Machine-learning estimates, not calculations

| Compound | System | Theory | Remark | -1/-4 charge-state transition energy above the VBM [eV] |
|---|---|---|---|---|
| cubic In2O3 | complex of Cd on the In site and a vacancy on the In site | estimated HSE06 | shallow levels aren't counted | 2.57 |